Estimates for ideal, clean interfaces

Crystal & Functional & Remark & Work of separation [J/m²] \\
\hline
antifluorite Be2C(111) grown on orthorhombic CdP2(100) & surrogate r2SCAN+rVV10 & - & 0.65 \\
tetragonal CrO2(110) grown on monoclinic TiS3(001) & surrogate r2SCAN+rVV10 & this method failed a lab check: work of separation & 0.46 \\
cubic ScPd3(100) grown on trigonal MgAl2C2(0001) & surrogate r2SCAN+rVV10 & this method failed a lab check: work of separation & 2.76 \\
cubic Nb3Sn(110) grown on trigonal Te(10-10) & surrogate r2SCAN+rVV10 & this method failed a lab check: work of separation & 3.76 \\
tetragonal V3B2(110) grown on ferroelectric orthorhombic HfO2(110) & surrogate r2SCAN+rVV10 & this method failed a lab check: work of separation & 2.82 \\
rhombohedral CuRhO2(10-14) grown on zircon-type HfSiO4(101) & surrogate r2SCAN+rVV10 & - & 0.88 \\
cubic SrS(100) grown on β-ThCl4(001) & surrogate r2SCAN+rVV10 & - & 0.48 \\
Na(110) on top of PbWO4(101) (scheelite type) & surrogate r2SCAN+rVV10 & this method failed a lab check: a work of adhesion's change between two substrates & 0.84 \\
cubic Laves phase ZrW2(100) grown on cubic ScSe(100) & surrogate r2SCAN+rVV10 & - & 2.85 \\
B2 NdZn(111) grown on rhombohedral InF3(0001) & surrogate r2SCAN+rVV10 & this method failed a lab check: work of separation & 2.99 \\
rhombohedral MoB2(10-14) grown on cubic YIr2(111) & surrogate r2SCAN+rVV10 & - & 3.56 \\
rhombohedral Zr3O(0001) grown on tetragonal Nb5Si3(101) & surrogate r2SCAN+rVV10 & - & 4.08 \\
TaN(10-10) (P-6m2) grown on rhombohedral Y6WO12(11-20) & surrogate r2SCAN+rVV10 & this method failed a lab check: work of separation & 1.02 \\
hexagonal WC(10-10) grown on TaN(10-11) (P-62m) & surrogate r2SCAN+rVV10 & - & 3.71 \\
cubic PtSn2(110) grown on trigonal Ti6O(10-10) & surrogate r2SCAN+rVV10 & - & 3.1 \\
orthorhombic MgSiN2(010) grown on rhombohedral InF3(10-14) & surrogate r2SCAN+rVV10 & - & 2.64 \\
hexagonal YSi2(10-10) grown on cubic AuZn(110) & surrogate r2SCAN+rVV10 & - & 2.02 \\
P63/mmc CuS(0001) on R-3 ScCl3(0001) & surrogate r2SCAN+rVV10 & this method failed a lab check: work of separation & 0.42 \\
cubic HoTe(100) grown on cubic NbC(100) & surrogate r2SCAN+rVV10 & - & 1.31 \\
Fm-3m Ir(100) on P4/mbm Ta3B2(110) & surrogate r2SCAN+rVV10 & - & 6.86 \\
Tl(0001) on top of SnO2(101) (rutile type) & surrogate r2SCAN+rVV10 & this method failed a lab check: a work of adhesion's change between two substrates & 1.13 \\
full-Heusler Co2FeAl(100) grown on sulvanite-type Cu3TaTe4(100) & surrogate r2SCAN+rVV10 & this method failed a lab check: work of separation & 2.15 \\
cubic MgAg(100) grown on orthorhombic Sr3As4(110) & surrogate r2SCAN+rVV10 & this method failed a lab check: work of separation & 1.08 \\
D03-ordered Fe3Al(110) grown on monoclinic TiO(201) & surrogate r2SCAN+rVV10 & - & 3.12 \\
hexagonal C(0001) grown on B2 TbZn(110) & surrogate r2SCAN+rVV10 & - & 1.09 \\
Pmn21 Cu2ZnSiS4(010) on R-3m RbDyS2(0001) & surrogate r2SCAN+rVV10 & - & 0.21 \\
orthorhombic Pd2B(010) grown on hexagonal Mg(10-10) & surrogate r2SCAN+rVV10 & - & 2.54 \\
rhombohedral YOF(0001) grown on orthorhombic La3TaO7(001) & surrogate r2SCAN+rVV10 & - & 0.75 \\
Pm-3m ZrRh3(110) on P42/mnm Ti2N(110) & surrogate r2SCAN+rVV10 & - & 5.41 \\
rhombohedral InF3(01-12) grown on SnSe(100) (Pnma) & surrogate r2SCAN+rVV10 & - & 0.26 \\
hexagonal Ta5N6(0001) grown on C49 ZrSi2(010) & surrogate r2SCAN+rVV10 & - & 3.19 \\
V(110) on top of B-terminated TiB2(0001) (aluminium diboride type) & surrogate r2SCAN+rVV10 & this method has passed no lab check, and failed one on pairs that react & 7.15 \\